Rough figures, taken from calculations and perturbed at random

According to approximate HSE06, Ge on the Zr sublattice and the Ta-on-Zr substitution on neighbouring sites in monoclinic ZrO2 (P21/c) has a (+1/-1) level measured from the valence band maximum of 3.4 eV.
According to approximate HSE06, Zn on the Ga sublattice adjacent to substitutional N on the O site in β-Ga2O3 has a (-1/-2) level measured from the valence band maximum of 2.85 eV.
According to approximate HSE06, substitutional sulfur on the oxygen sublattice in bixbyite In2O3 (remark: the host may rearrange around S_O(+6); S_O(+6) may not be converged; the host may rearrange around S_O(+4); S_O(+4) may not be converged) has a ε(+6/+4) referenced to the valence band edge of 0.12 eV.
At the approximate HSE06 level, La on Hf's site next to La on Zr's site in Hf0.5Zr0.5O2 in hafnia's polar orthorhombic form, with Hf and Zr in alternate (001) planes shows a complex binding energy, La_Hf(0) + La_Zr(0) → La_Hf–La_Zr(0) of 0.71 eV.
At the approximate HSE06 level, substitutional F on the O sublattice next to Y at a Hf site in monoclinic HfO2 (P21/c) shows an energy released by the reaction F_O(+1) + Y_Hf(-1) → F_O–Y_Hf(0) of 1 eV.
At the approximate HSE06 level, the Si_N-Ti_Si pair in β-Si3N4 (P63/m) shows a binding energy (attraction positive) for Si_N(-1) + Ti_Si(-1) → Si_N–Ti_Si(-2) of -0.16 eV.
According to approximate HSE06, Ga on Al's site next to Mg on Al's site in θ-Al2O3 has a transition level for +1/0 relative to the VBM of 0.43 eV.
According to approximate HSE06, the nearest-neighbour configuration of the Zn-on-Ga substitution and a single H interstitial in InGaZnO4 (P2/m) (an ordered alloy) has a neutral binding energy of 3.03 eV.